Surrogate-model predictions

Crystal & Symmetry & Case & Method & Result \\
\hline
α-quartz SiO2 & P3221 & Be on Si's site next to interstitial Cu & ML-HSE06 & binding energy (positive if they attract) (Be_Si(-1) + Cu_i(+1) → Be_Si–Cu_i(0)) 2.97 eV \\
Ge-I & - & Zn–Mn defect pair (Zn$_{\mathrm{Ge}}$–Mn$_{\mathrm{i}}$) & ML-predicted HSE06 & binding energy (positive if they attract) (Fermi level at mid-gap) 1.35 eV \\
monoclinic ZrO$_{2}$ & - & Si–W defect pair (Si$_{\mathrm{Zr}}$–W$_{\mathrm{Zr}}$) & ML-predicted HSE06 & binding energy (positive if they attract) (Si_Zr(-2) + W_Zr(-1) → Si_Zr–W_Zr(-3)) -0.26 eV \\
baddeleyite-type HfO$_{2}$ & - & Be–C defect pair (Be$_{\mathrm{Hf}}$–C$_{\mathrm{i}}$) & estimated HSE06 & binding energy (positive if they attract) (Fermi level at the host's own trapped hole's level) 1.8 eV \\
diamond cubic Si & Fd-3m & S on Si's site next to interstitial Na & ML-predicted HSE06 & binding energy (positive if they attract) (S_Si(+1) + Na_i(+1) → S_Si–Na_i(+2)) -0.14 eV \\
β-Ga$_{2}$O$_{3}$ & C2/m & Ca–Mo defect pair (Ca$_{\mathrm{Ga}}$–Mo$_{\mathrm{Ga}}$) & estimated HSE06 & binding energy (positive if they attract) (Ca_Ga(-1) + Mo_Ga(+2) → Ca_Ga–Mo_Ga(+1)) 0.91 eV \\
InGaZnO$_{4}$ & P2/m & Sc–Y defect pair (Sc$_{\mathrm{Ga}}$–Y$_{\mathrm{Ga}}$), an ordered alloy & ML-estimated HSE06 & binding energy (positive if they attract) (between neutral defects) 0.05 eV \\
CuAu-type InGaAs$_{2}$ & - & Al–Si defect pair (Al$_{\mathrm{Ga}}$–Si$_{\mathrm{In}}$), an ordered alloy & ML-predicted HSE06 & binding energy (positive if they attract) (Fermi level at the conduction band's bottom) -0.02 eV \\
wurtzite AlN & P63mc & Ta on Al's site next to Ta on Al's site & ML-predicted HSE06 & binding energy (positive if they attract) (Ta_Al(+1) + Ta_Al(+2) → Ta_Al–Ta_Al(+3)) -0.65 eV \\
wurtzite ZnO & P6$_{3}$mc & Ti–K defect pair (Ti$_{\mathrm{Zn}}$–K$_{\mathrm{i}}$) & estimated HSE06 & binding energy (positive if they attract) (Ti_Zn(+1) + K_i(+1) + e⁻ → Ti_Zn–K_i(+1)) -0.3 eV \\
β-Si$_{3}$N$_{4}$ & - & P–K defect pair (P$_{\mathrm{Si}}$–K$_{\mathrm{i}}$) & ML-HSE06 & binding energy (positive if they attract) (P_Si(-3) + K_i(-1) → P_Si–K_i(-4)) 1.18 eV \\
cubic Y$_{2}$O$_{3}$ & Ia$\bar{3}$ & Mg–Zn defect pair (Mg$_{\mathrm{Y}}$–Zn$_{\mathrm{Y}}$) & ML-HSE06 & binding energy (positive if they attract) (Mg_Y(-1) + Zn_Y(-3) → Mg_Y–Zn_Y(-4)) -0.49 eV \\
alpha-Al2O3 & R-3c & Cu on Al's site next to interstitial Cu & surrogate HSE06 & binding energy (positive if they attract) (Cu_Al(0) + Cu_i(+2) → Cu_Al–Cu_i(+2)) 1.26 eV \\
zinc-blende ZnSe & F$\bar{4}$3m & O–Li defect pair (O$_{\mathrm{Se}}$–Li$_{\mathrm{i}}$) & ML-predicted HSE06 & binding energy (positive if they attract) (O_Se(0) + Li_i(+1) → O_Se–Li_i(+1)) 0.16 eV \\
wurtzite GaN & P6$_{3}$mc & La–Y defect pair (La$_{\mathrm{Ga}}$–Y$_{\mathrm{Ga}}$) & ML-predicted HSE06 & binding energy (positive if they attract) (between neutral defects) -0.05 eV \\
zinc-blende SiGe & - & B–Zn defect pair (B$_{\mathrm{Si}}$–Zn$_{\mathrm{Ge}}$), an ordered alloy & ML-predicted HSE06 & binding energy (positive if they attract) (between neutral defects) -0.23 eV \\
diamond (C) & - & Cl–O defect pair (Cl$_{\mathrm{i}}$–O$_{\mathrm{i}}$) & estimated HSE06 & binding energy (positive if they attract) (Fermi level at the conduction band's bottom) 1.58 eV \\
alpha-quartz GeO$_{2}$ & - & F–S defect pair (F$_{\mathrm{O}}$–S$_{\mathrm{O}}$) & estimated HSE06 & binding energy (positive if they attract) (F_O(+1) + S_O(+1) → F_O–S_O(+2)) -0.23 eV \\
zinc-blende GaAs & - & Se–Si defect pair (Se$_{\mathrm{As}}$–Si$_{\mathrm{As}}$) & ML-HSE06 & binding energy (positive if they attract) (Se_As(+1) + Si_As(-1) → Se_As–Si_As(0)) 0.28 eV \\
rhombohedral LaAlO$_{3}$ & - & As–Li defect pair (As$_{\mathrm{O}}$–Li$_{\mathrm{i}}$) & estimated HSE06 & binding energy (positive if they attract) (As_O(0) + Li_i(+1) → As_O–Li_i(+1)) 0.25 eV \\
cubic Sc2O3 & Ia-3 & P on O's site next to a vacancy of O & surrogate HSE06 & binding energy (positive if they attract) (P_O(-1) + v_O(+2) → P_O–v_O(+1)) 1.52 eV \\
c-In$_{2}$O$_{3}$ & - & S–Sn defect pair (S$_{\mathrm{O}}$–Sn$_{\mathrm{In}}$) & estimated HSE06 & binding energy (positive if they attract) (S_O(+4) + Sn_In(+1) → S_O–Sn_In(+5)) -1.43 eV \\
2H-WSe$_{2}$ & P6$_{3}$/mmc & Ba–N defect pair (Ba$_{\mathrm{W}}$–N$_{\mathrm{i}}$) & ML-HSE06 & binding energy (positive if they attract) (Ba_W(-1) + N_i(0) → Ba_W–N_i(-1)) 1.68 eV \\
Cu$_{2}$O & Pn$\bar{3}$m & Hf–Fe defect pair (Hf$_{\mathrm{Cu}}$–Fe$_{\mathrm{i}}$) & surrogate HSE06 & binding energy (positive if they attract) (Hf_Cu(0) + Fe_i(0) → Hf_Cu–Fe_i(0)) 0.76 eV \\
HfZrO4 & Pc & Mg on Zr's site next to O on Zr's site, an ordered alloy & estimated HSE06 & binding energy (positive if they attract) (Mg_Zr(-1) + O_Zr(+2) → Mg_Zr–O_Zr(+1)) 1.22 eV \\
zinc-blende GaSb & - & Al–I defect pair (Al$_{\mathrm{Ga}}$–I$_{\mathrm{Sb}}$) & surrogate HSE06 & binding energy (positive if they attract) (Fermi level at the valence band's top) 0.11 eV \\
HfSiO4 & I41/amd & Mn on Si's site next to Si on Hf's site & ML-predicted HSE06 & binding energy (positive if they attract) (Mn_Si(+2) + Si_Hf(+1) → Mn_Si–Si_Hf(+3)) 0.58 eV \\
2H-MoS$_{2}$ & - & Al–S defect pair (Al$_{\mathrm{Mo}}$–S$_{\mathrm{Mo}}$) & ML-predicted HSE06 & binding energy (positive if they attract) (between neutral defects) 0.48 eV \\
tetragonal SnO & - & Be–Br defect pair (Be$_{\mathrm{Sn}}$–Br$_{\mathrm{O}}$) & estimated HSE06 & binding energy (positive if they attract) (between neutral defects) 0.95 eV \\
MgO & Fm$\bar{3}$m & As–F defect pair (As$_{\mathrm{Mg}}$–F$_{\mathrm{O}}$) & ML-predicted HSE06 & binding energy (positive if they attract) (As_Mg(+1) + F_O(+1) → As_Mg–F_O(+2)) -0.02 eV \\
4H-SiC & - & Na–Te defect pair (Na$_{\mathrm{Si}}$–Te$_{\mathrm{Si}}$) & ML-predicted HSE06 & binding energy (positive if they attract) (Na_Si(0) + Te_Si(+2) → Na_Si–Te_Si(+2)) 0.48 eV \\
BN & F$\bar{4}$3m & Sr–H defect pair (Sr$_{\mathrm{B}}$–H$_{\mathrm{i}}$) & estimated HSE06 & binding energy (positive if they attract) (Sr_B(-1) + H_i(+1) → Sr_B–H_i(0)) 2.72 eV \\